crystalline TaNb–amorphous HfO2 interface, with 7 interfacial O atoms per nm² by ML-r2SCAN (remark: a learned potential made the glass) => unrelaxed work of separation 2.63 J/m²
crystalline Ag3Nb–amorphous Al2O3 interface, with 2 interfacial O atoms per nm² by ML-r2SCAN (remark: a learned potential made the glass) => unrelaxed work of separation 2.10 J/m²
largely disordered BeZr–amorphous Al2O3 interface by ML-r2SCAN (remark: a learned potential made the glass) => unrelaxed work of separation 3.91 J/m²
crystalline Ti–amorphous HfSiO4 interface by ML-r2SCAN (remark: a learned potential made the glass) => unrelaxed work of separation 3.61 J/m²
crystalline RuPt–amorphous ZrO2 interface by ML-r2SCAN (remark: a learned potential made the glass) => unrelaxed work of separation 1.59 J/m²
W3Bi–amorphous ZrO2 interface, with 2 interfacial O atoms per nm² by ML-r2SCAN (remark: a learned potential made the glass) => unrelaxed work of separation 1.39 J/m²
TiSi3–amorphous ZrO2 interface, with 4.5 interfacial O atoms per nm² by ML-r2SCAN (remark: a learned potential made the glass) => unrelaxed work of separation 3.29 J/m²
Pt3Ir–amorphous SiO2 interface by ML-r2SCAN (remark: a learned potential made the glass) => unrelaxed work of separation 0.41 J/m²
crystalline IrW on amorphous ZrO2 by ML-r2SCAN (remark: a learned potential made the glass) => unrelaxed work of separation 3.13 J/m²
Ni3Tc on amorphous HfO2 with 4.5 O/nm² between them by ML-r2SCAN (remark: a learned potential made the glass) => unrelaxed work of separation 2.68 J/m²
GaLa–amorphous SiO2 interface by ML-r2SCAN (remark: a learned potential made the glass) => unrelaxed work of separation 2.10 J/m²
Rh3Ag–amorphous SiO2 interface by ML-r2SCAN (remark: a learned potential made the glass) => unrelaxed work of separation 0.40 J/m²
Al3W–amorphous HfO2 interface by ML-r2SCAN (remark: a learned potential made the glass) => unrelaxed work of separation 1.91 J/m²
largely disordered OsZr–amorphous ZrO2 interface, with 2 interfacial O atoms per nm² by ML-r2SCAN (remark: a learned potential made the glass) => unrelaxed work of separation 4.49 J/m²
Mo3Ru–amorphous SiO2 interface by ML-r2SCAN (remark: a learned potential made the glass) => unrelaxed work of separation 1.61 J/m²
AlRh–amorphous HfO2 interface, with 2 interfacial O atoms per nm² by ML-r2SCAN (remark: a learned potential made the glass) => unrelaxed work of separation 3.12 J/m²
MoSi3–amorphous HfO2 interface by ML-r2SCAN (remark: a learned potential made the glass) => unrelaxed work of separation 1.72 J/m²
Ru3Ag–amorphous Al2O3 interface, with 2 interfacial O atoms per nm² by ML-r2SCAN (remark: a learned potential made the glass) => unrelaxed work of separation 1.51 J/m²
Al3W–amorphous ZrO2 interface by ML-r2SCAN (remark: a learned potential made the glass) => unrelaxed work of separation 1.97 J/m²
largely disordered Sc3Pb–amorphous HfSiO4 interface by ML-r2SCAN (remark: a learned potential made the glass) => unrelaxed work of separation 3.21 J/m²
crystalline OsC–amorphous Al2O3 interface by ML-r2SCAN (remark: a learned potential made the glass) => unrelaxed work of separation 1.28 J/m²
crystalline Mo3Zn–amorphous ZrO2 interface, with 2 interfacial O atoms per nm² by ML-r2SCAN (remark: a learned potential made the glass) => unrelaxed work of separation 2.73 J/m²
largely disordered IrPt–amorphous Al2O3 interface by ML-r2SCAN (remark: a learned potential made the glass) => unrelaxed work of separation 1.34 J/m²
Re3Bi on amorphous Al2O3 by ML-r2SCAN (remark: a learned potential made the glass) => unrelaxed work of separation 0.15 J/m²
AgSn–amorphous HfO2 interface by ML-r2SCAN (remark: a learned potential made the glass) => unrelaxed work of separation 0.40 J/m²
largely disordered NiTl on amorphous ZrO2 by ML-r2SCAN (remark: a learned potential made the glass) => unrelaxed work of separation 0.49 J/m²
crystalline Zr3WC4–amorphous Al2O3 interface by ML-r2SCAN (remark: a learned potential made the glass) => unrelaxed work of separation 1.38 J/m²
Be3Pt–amorphous ZrO2 interface, with 2 interfacial O atoms per nm² by ML-r2SCAN (remark: a learned potential made the glass) => unrelaxed work of separation 3.98 J/m²
CaY–amorphous Al2O3 interface by ML-r2SCAN (remark: a learned potential made the glass) => unrelaxed work of separation 3.30 J/m²
Sb3Sc–amorphous HfO2 interface, with 4.5 interfacial O atoms per nm² by ML-r2SCAN (remark: a learned potential made the glass) => unrelaxed work of separation 3.32 J/m²
Hf3Ta–amorphous SiO2 interface by ML-r2SCAN (remark: a learned potential made the glass) => unrelaxed work of separation 3.39 J/m²
Rh3Fe–amorphous Al2O3 interface by ML-r2SCAN (remark: a learned potential made the glass) => unrelaxed work of separation 1.42 J/m²